Machine-learning estimates, not calculations

Calculations on an As_O substitution paired with substitutional Si on the Zn sublattice in wurtzite ZnO [P63mc] with estimated HSE06 yield a binding energy with pair and constituents neutral of 2.47 eV. With surrogate HSE06, we obtain for P at a site normally held by Se next to a single Be atom replacing W in bulk 2H-WSe2 a binding energy for E_F pinned at the conduction band's bottom of -1.28 eV. With ML-predicted HSE06, we obtain for a complex of substitutional Ag on the Si sublattice and Sc replacing a Si atom in 4H-SiC a binding energy for Ag_Si(-2) + Sc_Si(-1) → Ag_Si–Sc_Si(-3) of -0.61 eV. With ML-HSE06, we obtain for Li on Al's site next to Na on Al's site in α-Al2O3 a defect-pair binding energy for Li_Al(+1) + Na_Al(0) → Li_Al–Na_Al(+1) of 1.7 eV.